Surrogate-model predictions for known or invented materials (not first-principles results):

With ML-r²SCAN, we obtain for NiCo₆FePa₂B₂ [P1, #1] a formation energy per atom of -0.26 eV per atom.